The numbers that follow are not calculations or measurements: all are machine-learned estimates of what the specified method would give. Some random noise has been added.

Modelling ThO2(111) coated with Bi(0001), with B impurities at 1.2e15 cm⁻² at the boundary (remark: this method failed a lab check: a work of adhesion's change between two substrates) with ML-r2SCAN+rVV10, one finds that the relaxed work of separation (cost per unit area of detaching the film, with the impurity on the more favourable face) is 0.7 J m⁻².
The entry for the TiN(001)/Nb2O5(111) junction incorporating 11.9 B atoms per square nanometre (remark: not checked against measurements) records the ML-r2SCAN meta-GGA relaxed work of separation as about 0.9 J m⁻².
The table lists the ML-r2SCAN meta-GGA minimum segregation energy (interface minus semiconductor interior, at the most favourable site) for the C-on-Si substitution placed at the Gd3Si5-on-SiGe(001) interface (remark: an idealized interface) as about -1.12 eV.
Note that the ML-r2SCAN meta-GGA segregation energy (dopant energy at the best interface site minus that inside the semiconductor) for Zn at a site normally held by Si placed at the Nb (bcc)-on-Si(110) interface (remark: an idealized interface) is -2.4 eV.
Property: solute segregation energy (energy with the dopant at its preferred interface site less that with it in the semiconductor); system: Al occupying one Si site at the plane of contact between Pb (fcc) and Si(110) (remark: an idealized interface); ML-r2SCAN meta-GGA value: about -0.6 eV.
ML-HSE06 hybrid DFT | the (F_O–O_i) defect complex in beta-gallium oxide | binding energy Eb for neutral pair from neutral constituents (> 0 is attractive) | about 1.5 eV
If ML-HSE06 hybrid DFT is used for the Zn_Si–Nb_i center in zirconium silicate (I41/amd), the resulting E_bind (energy released on pairing) for neutral pair from neutral constituents is about 8.08 eV.
The table lists the ML-HSE06 hybrid DFT binding energy Eb for neutral pair from neutral constituents (energy released on pairing) for a defect pair of a substitutional vanadium atom and a substitutional gallium atom in diamond (C) as 3.9 eV.
The ML-HSE06 hybrid DFT data give the E_bind (neutral defects, positive if bound) for a Fe-for-Si substitution next to an As-for-Ge substitution (Fe_Si–As_Ge) in zincblende GeSi (chemically ordered alloy) as about 1.9 eV.
